# Output of a DFT surrogate for real and hypothetical materials (not simulated directly)

According to ML-r2SCAN+U+rVV10, NiS2O6Br2 [P-3] has a phonon contribution to the Helmholtz free energy (T = 200 K) of 65.3 meV atom⁻¹.
According to ML-DFT (r2SCAN), BaMg3(P2O7)2 [P21/c, #14] has a phonon contribution to the Helmholtz free energy (T = 200 K) of 85.8 meV atom⁻¹.